Within ML-r2SCAN meta-GGA, PmAlZrO5 in Pbca (remark: 4f levels left out) is found to have an estimated band gap of 4.73 eV.